# Estimates from a network trained on simulations

| crystal | symmetry | system | theory | remark | result |
|---|---|---|---|---|---|
| amorphous Y0.7Al0.3O1.09N0.27/4H-SiC insulator-semiconductor interface | - | - | ML-r2SCAN with hybrid band edges | a learned potential made the glass; this method failed a lab check | conduction band discontinuity ΔEc (positive if higher in Y0.7Al0.3O1.09N0.27) 0.21 eV |
| PdTe2 on top of N-terminated diamond(001) | - | - | ML-r2SCAN with HSE06 band edges | this method failed a lab check | Schottky barrier Φn 3.21 eV |
| Fe3Ti deposited on amorphous Al2O3 | - | - | ML-r²SCAN | a learned potential made the glass; this method failed a lab check | effective workfunction Φ_eff 4.04 eV |
| Zr4Ge8W3N3 | Pnma | - | ML-r²SCAN | - | shear modulus 112 GPa |
| hexagonal MoSe2(0001) covered by β-K2SO4(100), lattice match 2 | - | - | ML-r2SCAN+rVV10 with HSE06 band edges | - | valence band discontinuity ΔEv (positive if higher in K2SO4) -1.13 eV |
| Hf2Ni on β-Ga2O3(010) | - | - | ML-r2SCAN with HSE06 band edges | this method failed a lab check | Schottky barrier Φn 0.06 eV |
| tetragonal IrNiYP2 | I-4m2 | - | ML-r²SCAN | - | plasma frequency ωp 3.73 eV |
| orthorhombic Pd3Fr2S4 | Fmmm | - | ML-r2SCAN+rVV10 | without LO-TO splitting | highest phonon wavenumber at q = 0 (without LO–TO splitting) 355 cm⁻¹ |
| Cu | - | dilute-limit Pt incorporation | ML-r²SCAN | - | E_sol relative to the pure solute element -0.59 eV |
| a-Si0.78La0.14Al0.08O1.375N0.344 | - | - | ML-r²SCAN | a learned potential made the glass | predicted E_gap (incl. tail states) 3.54 eV |
| BaZnSiO4 | P1 | - | ML-r2SCAN+U | - | hole effective mass 5.6 m0 |
| YBi3O6 | C2 | - | ML-HSE06 | - | predicted band gap Eg 3.15 eV |
| rhombohedral Zn9La2Ca | R-3m | - | ML-r²SCAN | - | plasma frequency ωp 4.08 eV |
| rhombohedral TiGaBiSrO6 | R3 | - | ML-r2SCAN+U | - | shear modulus 66 GPa |
| I4/mmm Ba2PbO4(001) on Cmc21 Rb2S3(010) | - | - | ML-r2SCAN+rVV10 with HSE06 band edges | - | valence band discontinuity ΔEv (positive if higher in Ba2PbO4) -0.83 eV |
| triclinic ReAl15Ag16Se24P8 | P1 | - | ML-r2SCANh | - | predicted band gap Eg 1.33 eV |